Predictions of a model fitted to DFT for known or invented materials (not first-principles results).

Within ML-r2SCAN+U, BaCo3FeO8 in No. 1 is found to have a compression modulus of 101 GPa.
non-crystalline Zn-Ga-Hf-Sn-O (cation ratio Zn:Ga:Hf:Sn = 58:26:13:3) was studied in ML-DFT (r2SCAN) (remark: a learned potential made the glass), where its DC dielectric constant equals 13.8.
Within ML-DFT (r2SCAN), amorphous cobalt-yttrium (85 at.% Co and 15 at.% Y) (remark: a learned potential made the glass) is found to have a formation energy per atom of 0.04 eV/atom.
Within ML-DFT (r2SCAN), SnPtCu in P63mc is found to have a shear modulus μ of 34.7 GPa.